ML estimates for possibly hypothetical materials.

A missing Te atom (VTe) in Zn5Sb2Te2 (Cmce) was studied in an ML model of the study of a defect (r2SCAN+rVV10, against HSE06's band edges) (remark: further charges may be stable), where its defect formation energy E_f (E_F at midgap, most favorable chemical potentials) equals 1.68 eV.

Interstitial H in LaBiOS2 (P4/nmm) was studied in an ML model of the study of a defect (r2SCAN+rVV10, against HSE06's band edges) (remark: further charges may be stable), where its defect formation energy E_f (E_F at midgap, most favorable chemical potentials) equals 0.23 eV.